* CuMgMoN3 (Cc): ML-HSE06 estimated band gap 1.78 eV
* HgAl2Si6Se2 (R-3m), carriers: electrons: ML-HSE06 with spin-orbit coupling where it matters, over all directions mean electron mass 0.42 m_e
* RbCdMnCl5 (C2/c): ML-r2SCAN+U+rVV10 estimated band gap 3.76 eV
* MgSn3F12 (P1): ML-r2SCAN shear modulus 14.5 GPa
* 53.6SnO2–37.2ZnO–9.3Nb2O5 glass (mol%): ML-r2SCAN+rVV10 (remark: a learned potential made the glass) density 6.03 g/cm³
* amorphous In37Sn27Ga24N12 oxide: ML-r2SCAN+rVV10 (remark: a learned potential made the glass) formation energy -1.84 eV/atom
* orthorhombic SrZnO2(001) on zinc-blende ZnTe(110): ML-r2SCAN+rVV10 (remark: this method failed a lab check) work of separation 0.77 J/m²
* ZnSiO3 (P2/m), zinc-site aluminum (Al_{Zn}): ML-HSE06 (remark: further charges may be stable) transition level above valence band (+1/0) 5.17 eV
* BaRhPd2In4 (R-3m): ML-r2SCAN bulk modulus 67 GPa
* SrRuPtSb (P4/nmm): ML-PBEsol, from the Fermi surface mean plasma frequency 3.69 eV
* Tb4H4SeS3 (P-1), (100) surface: ML-r2SCAN surface energy 0.80 J/m2
* ordered Mg0.5Zn0.5Te (P21): ML-TASK estimated band gap 3.22 eV
* Al0.9Si0.1O1.206N0.23 glass: ML-r2SCAN (remark: a learned potential made the glass) static dielectric constant 8.6
* Fe62B26Ti5Zr7 glass: ML-r2SCAN (remark: a learned potential made the glass) density 6.95 g/cm³
* interface between NiSi2 and AlGaN2(0001): ML-r2SCAN with HSE06 band edges (remark: this method failed a lab check) electron barrier 1.35 eV
* HgGaSbS (Pmm2): ML-r2SCAN+rVV10 bulk modulus 51.3 GPa
* Cs3Au3Bi2 (C2/c): ML-r2SCAN static permittivity 14.4
* CaRhAl3 (I4mm): ML-r2SCAN plasma frequency 5.52 eV
* Li3SbS3 (R-3), neutral sulfur vacancy (V_{S}), under sulfur-rich conditions: ML-r2SCAN+rVV10 defect formation energy 2.58 eV
* RbAg3ZrS4 (C2): ML-r2SCAN+rVV10 hole mass 0.92 m_e
* Ca3Y2Sb4 (Pc), calcium antisite on the antimony site (Ca_{Sb}): ML-HSE06 (remark: further charges may be stable) transition level above valence band (0/-1) 0.44 eV
* Ba3Bi2O8 (R-3m): ML-r2SCAN+rVV10 shear modulus 21.8 GPa
* CaCu2F6 (C2/m): ML-HSE06 electronic permittivity 2.20
* amorphous Ag60Ni40 oxynitride with 27% N: ML-r2SCAN (remark: a learned potential made the glass) static dielectric constant 17.7
* La3CdIn2PSe7 (P1): ML-r2SCAN and r2SCAN+rVV10 static permittivity 20.3
* Si0.79Ca0.15B0.06O0.345N0.983 glass: ML-r2SCAN+rVV10 (remark: a learned potential made the glass) density 2.86 g/cm³
* CsBiHf2S6 (C2/m): ML-r2SCAN+rVV10 static permittivity 20.6
* Cd0.3125Mg0.6875S0.625Te0.375/In0.375Ga0.625As0.8125Sb0.1875 heterojunction, (001) orientation, at the in-plane lattice constant of InP: ML-HSE06+SOC (remark: this method failed a lab check) hole barrier from the first layer into the second -0.94 eV
* In0.0625Al0.75Ga0.1875N/AlN on GaN(0001): ML-HSE06+SOC (remark: this method failed a lab check) electron barrier from the first layer into the second 0.72 eV
* Sr3GeO5 (P21), strontium-site yttrium (Y_{Sr}): ML-r2SCAN with HSE06 band edges (remark: further charges may be stable) transition level above valence band (+1/0) 4.30 eV
* Mg0.75Te0.25O0.956N0.196 glass: ML-r2SCAN (remark: a learned potential made the glass) formation energy -2.11 eV/atom
* interface between RhGa and Si(111): ML-r2SCAN with HSE06 band edges (remark: this method failed a lab check) electron barrier 0.66 eV